Estimated by a model fitted to DFT

{"compound": "bulk 2H-MoS2", "system": "complex of zinc replacing a molybdenum atom and a hydrogen atom at an interstitial site", "method": "surrogate HSE06", "binding energy at E_F = mid-gap [eV]": 1.48}
{"compound": "beta-Ga2O3", "space_group": "C2/m", "system": "V_Ga vacancy paired with a Na interstitial", "method": "estimated HSE06", "remark": "shallow levels aren't counted", "thermodynamic charge transition level (-1/-2) from the valence band [eV]": 1.73}
{"compound": "quartz (SiO2)", "space_group": "P3221", "system": "Cd on Si's site next to interstitial Fe", "method": "surrogate HSE06", "binding energy when E_F lies at mid-gap [eV]": 2.95}
{"compound": "silicon", "system": "Si vacancy next to one Na atom in an interstitial position", "method": "estimated HSE06", "binding energy (positive if they attract) (v_Si(-2) + Na_i(+1) → v_Si–Na_i(-1)) [eV]": 1.32}